A fitted model's guesses for known or invented materials (not calculations)

At the ML-HSE06+D3 level, (CH3NH3)2CdCo4 [Cmce] shows an estimated band gap Eg of 2.2 eV.
According to ML-r2SCAN+rVV10 with HSE06 band edges, 1L InSe/Cu (111) (remark: this method failed a lab check) has a φBn of 0.2 eV.
At the ML-r2SCAN+rVV10 level, Ag(111) on CaTiO3(100) (orthorhombic perovskite structure) (remark: this method failed a lab check) shows an interfacial work of separation of 0.7 J/m².
At the ML-r²SCAN level, CePt3Ge2 [P6/mmm] shows an estimated band gap Eg of 0.0 eV.
According to ML-r²SCAN, CdGaSbS [Pmm2] has a formation energy from the elements of -0.5 eV atom⁻¹.
At the ML-r2SCAN+rVV10 level, Pt and As on each other's sites in Pt2As3 [R-3m] (charge: 0) shows a formation energy of a pair of neighbouring anti-site defects of 2.1 eV.
According to ML-r²SCAN, yttrium oxide fluoride (YOF) [P21/c] (at 300 K) has an isotope-pure lattice thermal conductivity (LTC) of 8 W m-1 K-1.
At the ML-r2SCAN+rVV10 level, a neutral S vacancy defect (v_S) in Tl3Sc3US8 [R-3m] (S-rich) shows an E_form of 3.8 eV.
At the ML-r²SCAN level, the (100) surface of BaZn15S16 [Pm] shows an adsorption energy of H2O calculated with the r²SCAN functional of -0.9 eV.
At the ML-r2SCAN+rVV10 level, ZnS2O6F2 [P-3] shows a modulus of rigidity of 16 GPa.
At the ML-r²SCAN level, Mg5Y4Ge10 [Cmmm] shows a modulus of rigidity of 35 GPa.
According to ML-r²SCAN, ZrO2 with a crystalline HfYN2 metal gate (remark: a learned potential made the glass) has an unrelaxed interfacial separation energy per unit area of 2.8 J/m².